However they are worded, all statements below give machine-learned estimates of the named method's results, not calculations or measurements. Some random noise has been added.

For a system consisting of the Sb–Bi complex (Sb_S–Bi_S) in tungstenite (WS2) (P63/mmc), the ML-predicted HSE06 binding energy (positive if they attract) (between neutral defects) is -0.04 eV.
If ML-predicted HSE06 is used for a F substitutional on As next to interstitial Na (F_As–Na_i) in zinc-blende AsB, the resulting pairing energy (neutral pair from neutral constituents, > 0 is attractive) is about 3.0 eV.
The ML-predicted HSE06 association energy (neutral pair from neutral constituents, positive = bound) for the S self-interstitial paired with Be substituting for Zn in zinc-blende ZnS (F-43m) is 0.7 eV.
Density functional theory with ML-predicted HSE06 puts the Eb for neutral pair from neutral constituents (positive if bound) for P on O's site next to Re on Mg's site in MgO (Fm-3m) at about 4.7 eV.
Based on ML-predicted HSE06, the binding energy (neutral pair from neutral constituents, positive if bound) for As on Hf's site next to interstitial Co in monoclinic HfO2 (P21/c) is estimated at 2.3 eV.
If you need the binding energy (positive if they attract) (between neutral defects) for Ba on W's site next to Li on W's site in 2H-WSe2 (P63/mmc), ML-predicted HSE06 gives 1.2 eV.
Within ML-predicted HSE06, the binding energy (positive if they attract) (between neutral defects) for a P substitutional on N adjacent to O at an interstitial site in c-boron nitride comes to about 1.33 eV.
The short answer is that the ML-predicted HSE06 E_bind (energy released on pairing) for neutral pair from neutral constituents for the (Sb_N–Re_Si) defect complex in β-silicon nitride (P63/m) is 2.5 eV.
ML-predicted HSE06 predicts the association energy (neutral pair from neutral constituents, > 0 is attractive) for Mo<sub>i</sub>–Sc<sub>i</sub> in cubic Sc<sub>2</sub>O<sub>3</sub> (Ia-3) to be about 0.31 eV.
If ML-predicted HSE06 is used for a defect pair of S replacing O and Si replacing Ge in rutile GeO2 (P4_2/mnm), the resulting pairing energy for neutral defects (energy cost of separating the pair) is about 0.21 eV.
ML-predicted HSE06 puts the binding energy (positive if bound) for neutral pair from neutral constituents for the (O_C–S_i) defect complex in 4H-SiC (P63mc, hexagonal) at 4.7 eV.
Based on ML-predicted HSE06, the complex binding energy for neutral defects (positive = bound) for a complex of vanadium incorporated on the indium sublattice and nitrogen incorporated on the oxygen sublattice in cubic In2O3 is estimated at 3.1 eV.
For the binding energy Eb (neutral pair from neutral constituents, positive = bound) for the (S_i + Va_O) complex in anatase (titanium dioxide), the ML-predicted HSE06 value is 4.96 eV.
